Approximate values from a learned model for known or invented materials

Crystal, Symmetry, System, Method, Remark, Result
rhombohedral RhVO3, R-3, -, "ML-r²SCAN, quasi-harmonic to first order", -, r²SCAN orientation-averaged coefficient of linear thermal expansion at 300 K 6 ppm/°C
triclinic C13H11Br2NO, P-1, -, ML-r²SCAN+rVV10, -, estimated E_gap 3.0 eV
film of PdCu3(110) on Ca2Ta2O7(110), -, -, ML-r²SCAN+rVV10 with HSE06 band edges, this method failed a lab check, barrier height ΦBn 1.4 eV
monoclinic BiCuO2, P21/m, Sn at the Bi position (Sn(Bi)), ML-DD-RSH-CAM, further charges may be stable, ε(0/−1) − Ev 1.9 eV
SiO2(100) (P41212)/LaCrO3(100) interface, -, -, ML-r²SCAN+rVV10 with HSE06 band edges, -, ΔEv (SiO2 relative to LaCrO3) -2.4 eV
amorphous 57.1ZrO2–27.1Nb2O5–15.7La2O3 (mol%), -, -, ML-r²SCAN+rVV10, a learned potential made the glass, ΔE_form -3.4 eV/atom
Sr impurity in Cu at T = 450 K, -, -, ML-r²SCAN, -, free energy change per solute atom on segregation from the bulk to grain boundaries -2.0 eV
orthorhombic AlHfTe2, Cmce, -, ML-r²SCAN+rVV10, -, incompressibility 35 GPa
tetragonal BeGeB2N4, I-4, temperature: 300 K, ML-r²SCAN, -, monoisotopic lattice thermal conductivity 119 W/m·K
triclinic Rh2OCl2, P-1, -, ML-r²SCAN+rVV10, -, effective hole mass 1.8 m0
fcc Ga, -, dilute Sn solute, ML-r²SCAN, -, ΔH_sol (elemental solute reference) 0.8 eV
orthorhombic Mg3BeAl4Si4C9, Cmcm, -, ML-HSE, -, estimated E_gap 2.6 eV
monoclinic ZrNb3N6, P21/m, "neutral missing N atom (V(N)), N-rich", ML-r²SCAN, -, energy of formation 0.7 eV
amorphous Mo71Ti21Mg8 alloy, -, -, ML-r²SCAN, a learned potential made the glass, ΔE_form 0.3 eV/atom
triclinic CsSb2Rh2F11, P1, -, ML-r²SCAN, -, effective hole mass 11 m0
a-Si21Se53Te26, -, -, an ML model of a learned potential, -, mass density 3.9 g/cc